Estimates, from a fitted model

Table. ML-estimated lattice constant a [Å].
Eu$_{0.12}$TaTe$_{1.88}$ [P$\bar{3}$m1, #164] is 7.1
SnCdNa$_{2}$Se$_{4}$ [I$\bar{4}$, #82] is 7.3
AlNa$_{3}$N [Pm$\bar{3}$m, #221] is 4.98
HfMn$_{6}$Ge$_{6}$ [P6/mmm, #191] is 5.16
Ti$_{0.4}$Al$_{1.6}$CuSe$_{4}$ [Fd$\bar{3}$m, #227] is 10.5
Sb1.82Sn0.0797Te4.64Ge1.928Pb0.5333 [P-3m1] is 4.29
AuCuY [P$\bar{6}$2m, #189] is 4.75
EuK$_{2}$P$_{5}$O$_{15}$ [P4/mbm, #127] is 9.6
SbSiPd2 [Fm-3m] is 6.6
Ho$_{0.4}$Lu$_{1.6}$O$_{3}$ [Ia$\bar{3}$, #206] is 10.6
SrGe$_{2}$N$_{2}$O$_{2}$ [R3c, #161] is 8.8
Sc$_{0.8}$La$_{0.2}$NiSn [P6$_{3}$mc, #186] is 6.8
Ti$_{0.916}$Nb$_{0.168}$Al$_{0.4397}$Sn$_{0.4763}$ [P4/mmm, #123] is 5.63
InMn$_{2}$CuSe$_{4}$ [F$\bar{4}$3m, #216] is 5.96
Hf$_{0.3}$Zr$_{0.7}$Fe$_{2}$ [Fd$\bar{3}$m, #227] is 7.4
DyLi$_{3}$O$_{3}$ [P6$_{3}$/m, #176] is 6.5